Please note that all values here are machine-learned estimates of the indicated method's results, not actual calculations or measurements. Some random noise has been added.

Here the trap binding energy (last interstitial only, all species neutral, positive if trapped) for diamond-cubic germanium containing the Au_i defect attached to a complex of one vacancy and two B on adjoining lattice sites is given by ML-estimated HSE06 hybrid DFT as 4.5 eV.
Our ML-estimated HSE06 hybrid DFT estimate of the binding energy of the complex (> 0 is attractive) for neutral defects for the Li_Ge-Mn_i complex in diamond-cubic Ge (Fd-3m, no. 227) is 2.9 eV.
The ML-estimated r2SCAN meta-GGA prediction for the relaxed work of adhesion of the Sn(100)-on-MoO2(010) interface carrying Cl impurities at 1.2e15 cm⁻² (remark: not checked against measurements) is 0.4 J m⁻².
The predicted binding energy Eb (positive = bound) for neutral pair from neutral constituents for the (Pdᵢ + Alᵢ) complex in germanium, using ML-estimated HSE06 hybrid DFT, is 1.0 eV.
If you need the interstitial-to-cluster binding energy for a vacancy with four P on neighbouring lattice sites in diamond cubic Si (Fd-3m) after capturing the Ti interstitial (remark: all defects neutral), ML-estimated HSE06 hybrid DFT gives about 2.2 eV.
Estimated pair binding energy (isolated defects minus complex) for neutral pair from neutral constituents for interstitial Cr next to interstitial Pt in diamond-cubic Ge (Fd-3m) (ML-estimated HSE06 hybrid DFT): 0.9 eV.
